Values estimated by a neural network for real and hypothetical materials:

Fe₁₂Ir₆MnNb₄Sn₃ [P6̄m2] by ML-r2SCAN → E_f -0.16 eV atom⁻¹
RbN₃ (112) (I4/mcm) on KNdTe₂ (101̄4) (R3̄m) by ML-r2SCAN+rVV10 (remark: this method failed a lab check) → work of interfacial separation 0.42 J/m2